Within ML-r²SCAN, a neutral Ag vacancy in AgO [P21/c] (Ag-rich) is found to have a defect formation energy of 1.42 eV.
Within ML-r2SCAN+rVV10, a film of Cu3Au(111) on WO3(001) (remark: this method failed a lab check) is found to have a work of separation (WoS) of 0.73 J/m2.
Within ML-r²SCAN, a (10-10)-oriented surface of Rh3Cu [P63/mmc] is found to have a WF of 5.00 eV.
a-Ge19Se59S22 (at.%) was studied in ML-r2SCAN with HSE06's shift (remark: a learned potential made the glass; this method failed a lab check), where its predicted Tauc band gap equals 1.88 eV.
Within ML-r2SCAN+rVV10, bilayer Zn2In2S5 (remark: this method failed a lab check) is found to have an interlayer separation energy of 0.521 J/m2.
Within ML-r2SCAN+rVV10, Bi4Al2Ba3 [C2/c] is found to have a mh* of 0.292 m0.
V(O) (q = 0) in Cu2Lu2O2SeS [P4mm] (O-rich chemical potentials) was studied in ML-r²SCAN, where its defect formation energy equals 6.49 eV.
Within ML-r2SCAN+rVV10, Im-3m Li(110) on P-31c Ti3O(0001) (remark: this method failed a lab check) is found to have a work of interfacial separation of 2.10 J/m2.
Within ML-HSE06, a (110)-oriented surface of AlBa2H7 [C2/c] (from the bulk band edges) is found to have an ionization potential of 5.30 eV.
Within ML-r2SCAN+rVV10, the (012) surface of Al10Te3Se6S6 [Pca21] (from the bulk band edges) is found to have an ionization potential of 6.31 eV.
PtHf/Al2O3 was studied in ML-r²SCAN (remark: a learned potential made the glass; this method failed a lab check), where its effective gate work function φm,eff equals 3.92 eV.
B vacancy diffusion in NbB4 [Pnnm] (path: the easiest) was studied in ML-r2SCAN on a learned potential's paths, where its migration barrier equals 0.98 eV.
Within ML-r²SCAN, FeRu/Al2O3, interfacial oxygen 4.5 nm⁻² (remark: a learned potential made the glass) is found to have an unrelaxed Wad of 1.77 J/m2.
Al5Bi3O12 [Ia-3d] was studied in ML-r²SCAN (remark: without LO-TO splitting), where its maximum zone-center phonon frequency (no LO-TO splitting) equals 821 cm^-1.
Within ML-r2SCAN+rVV10, a film of NbGa3(112) [I4/mmm] on Mn5Ge3(10-10) [P63/mcm] (remark: this method failed a lab check) is found to have a work of interfacial separation of 2.60 J/m2.
Within ML-r²SCAN, a Hf5Si3/CdTe(110) stack is found to have an interfacial energy of 0.77 J/m2.
YSc0.75In0.25O3/LaScO3 on Ba0.5Pb0.5TiO3(001) was studied in an ML model of a dielectric-dependent hybrid with spin–orbit coupling (remark: this method failed a lab check), where its valence band offset (YSc0.75In0.25O3 relative to LaScO3) equals -0.06 eV.
A (131)-oriented surface of Li3NiNb [Cmcm] was studied in an ML model of the study of adsorption in HSE06+D4 (starting from r2SCAN's structures), where its adsorption energy ΔE_H calculated with HSE06+D4 equals -1.07 eV.
Within ML-HSE06, B(O) in Sr3GeO [Pnma] (remark: further charges may be stable) is found to have a (0/−) charge transition level above the VBM of 0.20 eV.
La5Si3 on ZnS(110) was studied in ML-r2SCAN with HSE06 band edges (remark: this method failed a lab check), where its electron barrier height equals 0.83 eV.
P-3m1 Sm2O2S(0001) on Pn-3m SiC2N4(110) was studied in ML-r2SCAN+rVV10 with HSE06 band edges (remark: 4f levels left out), where its valence band offset (Sm2O2S relative to SiC2N4) equals 0.73 eV.
AcLiFr2Ge3Br18 [C2] was studied in ML-r2SCAN+rVV10, where its mh* equals 4.8 m0.
amorphous Ge74Ga14Al12 oxide was studied in ML-r²SCAN (remark: a learned potential made the glass), where its dielectric constant κ (static) equals 6.79.
the Tl2PtCl6(111) [Fm-3m]/SrMg2Sb2(0001) [P-3m1] interface was studied in ML-r2SCAN+rVV10 with HSE06 band edges, where its valence band offset (Tl2PtCl6 relative to SrMg2Sb2) equals -2.06 eV.
Within ML-r2SCAN+rVV10 with HSE06 band edges, P42/n Zr3Ge(110) on I41/amd ScVO4(101) (remark: this method failed a lab check) is found to have an electron barrier height of 0.24 eV.
Ca4Ti2V3O12 [P21] was studied in ML-r2SCAN+U, where its effective mass of electrons equals 3.5 m0.
Within ML-DD-r2SCANH with spin-orbit coupling, NaCdZnAlTe4 [I-4] is found to have a predicted Eg of 2.46 eV.
Within ML-r²SCAN, a (01-12)-oriented surface of Mo3CoScO12 [R-3] is found to have an ionization potential of 8.28 eV.
Within ML-r2SCAN with HSE06 band edges, NiAs2 on O-terminated diamond(110) (remark: this method failed a lab check) is found to have an electron barrier height of 3.55 eV.
Zn3PdSc4 [Im-3m] was studied in ML-r²SCAN, where its modulus of rigidity equals 48.0 GPa.
Within ML-r²SCAN, ZrMgAg2O4 [I-4] is found to have an effective mass of electrons of 0.45 m0.
Within ML-r2SCAN+rVV10, Li8Zn4SiSn3Te16 [I-42m] is found to have a modulus of rigidity of 13.3 GPa.